Estimated by a model fitted to DFT

Formula  Space group  Case  Theory  Complex binding energy for EF at the CBM (positive if bound) [eV]
4H-SiC  P63mc  Sb on C's site next to vanadium (V, which isn't a vacancy) on Si's site  ML-hybrid DFT (HSE06)  1.27